Y2B4C [Pbam, orthorhombic] was studied in ML-DFT-r2SCAN, where its predicted electronic band gap equals 0.00 eV.
Within ML-DFT-r2SCAN, amorphous Te-Sb-Ge (36 at.% Sb and 8 at.% Ge, balance Te) (remark: a learned potential made the glass) is found to have a static dielectric constant of 41.8.
Y3TaO7(110) [C2221] on Li2O(111) [Fm-3m] was studied in ML-r2SCAN+rVV10 with HSE06 band edges, where its valence band offset ΔEv (positive if lower in Li2O) equals -0.39 eV.
ScNb2Rh9 [P4/mmm, tetragonal] was studied in ML-DFT-r2SCAN, where its shear modulus equals 140 GPa.
Within ML-r2SCAN+rVV10, ZrRh3(111) [Pm-3m] on a TiO2(100) [P42/mnm] substrate (remark: this method failed a lab check) is found to have a work of interfacial separation of 1.77 J/m2.
Within ML-r2SCAN+rVV10 with HSE06 band edges, the RhTe2–GaTe monolayer interface (remark: this method failed a lab check) is found to have an electron barrier height of 1.07 eV.
the BaDyAl4GaAu(10-12) surface [P3m1, trigonal] was studied in ML-DFT-r2SCAN, where its E_surf equals 0.95 J/m2.
the Hf3Ge3Te4Pd3Pb2(111) surface [Cmmm, orthorhombic] was studied in ML-DFT-r2SCAN, where its E_surf equals 0.59 J/m2.
MgAl2O4(100) [Fd-3m] on NdOCl(001) [P4/nmm], fit 2 was studied in ML-r2SCAN+rVV10 with HSE06 band edges (remark: 4f levels left out), where its valence band offset ΔEv (positive if lower in NdOCl) equals -1.05 eV.
Within an ML model of the study of adsorption in HSE06+D4 (starting from r2SCAN's structures), the Ba3Ni6Sb4As2(011) surface [Immm, orthorhombic] is found to have a HSE06+D4 adsorption energy of hydrogen of -0.15 eV.
the junction between KNb0.5Sb0.5O3 and KTaO3 on NdScO3(001) was studied in an ML model of a dielectric-dependent hybrid with spin–orbit coupling (remark: this method failed a lab check), where its conduction band offset ΔEc (positive if lower in KNb0.5Sb0.5O3) equals -0.38 eV.
Within ML-HSE06 with spin–orbit coupling, the junction between CdMgSe (Cd content 75%) and MgSeTe (Te content 37.5%) on InAs(110) (remark: this method failed a lab check) is found to have a conduction band offset ΔEc (positive if lower in Cd0.75Mg0.25Se) of 1.09 eV.
A Te vacancy (VTe) in Sr5Tl12Bi2Te14 [C2/c, monoclinic] was studied in ML-r2SCAN with HSE06 band edges (remark: further charges may be stable), where its acceptor ionization energy (-/0) equals 0.86 eV.
Within ML-DFT-r2SCAN, Ni9Ge [P4/nbm] is found to have a formation energy per atom of -0.04 eV/atom.
Sr2MgGe2O7 melilite was studied in ML-DFT-r2SCAN, where its r2SCAN electronic dielectric constant equals 2.90.
Within ML-r2SCAN with HSE06 band edges, Y on the Rb site (YRb) in Rb2KRhH6 [R-3, rhombohedral] (in the growth that favours it most) (remark: further charges may be stable) is found to have a defect formation energy at mid-gap of 1.79 eV.